ML estimates for known or invented materials (not simulated directly).

ML-DFT-HSE06 run on amorphous Sr–Ta–Si–O (13.5 at.% Sr, 13.5 at.% Ta, 8.5 at.% Si and 64.4 at.% O) (remark: a learned potential made the glass) finished: predicted bandgap with tail states = 5.06 eV
ML-r2SCAN+rVV10 run on KCa3SnS10 (space group P2) finished: formation enthalpy = -1.25 eV/atom
ML-DFT-PBEsol run on Hf2Pd9Pt6 (space group Pm-3m) finished: formation enthalpy = -0.51 eV/atom
ML-RPBE run on triclinic Ti9O2N8 (space group P-1), (001) facet finished: DFT-RPBE adsorption energy E_ads of H = 0.17 eV
ML-DFT-r2SCAN run on hexagonal YZnGa (space group P63mc), (10-10) facet finished: surface energy γ = 1.65 J m⁻²
ML-DFT-r2SCAN run on orthorhombic Zr4Si3Ge3Te2 (space group Pmma) finished: predicted bandgap = 0.00 eV
ML-r2SCAN+rVV10 with HSE06 band edges run on orthorhombic BaCuScTe2Se (space group Cmcm), Pr_Ba, under the most favorable growth conditions for the defect (remark: further charges may be stable) finished: formation energy (E_F = E_g/2) = 0.50 eV
ML-r2SCANh run on tetragonal GeTi3O7 (space group I-4m2) finished: ε_∞ = 5.66